Estimated by a model fitted to DFT

Calculations on the TaIr3 (110) [Pm-3m]/potassium bromide (110) [Fm-3m] interface with ML-r2SCAN+rVV10 (remark: this method failed a lab check: work of separation) yield a work of separation per unit area of 0.8 J/m². Calculations on the HfW2 (111) [Fd-3m]/lithium oxide (111) [Fm-3m] interface with ML-r2SCAN+rVV10 (remark: this method failed a lab check: work of separation) yield a work of separation per unit area of 1.76 J/m². With ML-r2SCAN+rVV10, we obtain for the sodium bismuthate (0001) [R-3]/bismuth tantalate (010) [Pnna] interface a work of separation per unit area of 0.91 J/m². Calculations on the niobium nitride (100) [Fm-3m]/holmium monosulfide (100) [Fm-3m] interface with ML-r2SCAN+rVV10 yield a work of separation per unit area of 1.41 J/m².